Estimates for ideal, clean interfaces

P63/mmc Co(0001) on P63/mmc Tl(10-10); ML-estimated r²SCAN+rVV10; interfacial work of separation 1.99 J m-2
Bi₂GeO₅ (100) (Cmc2₁) on RbBr (100) (Fm-3m); ML-estimated r²SCAN+rVV10; interfacial work of separation 0.43 J m-2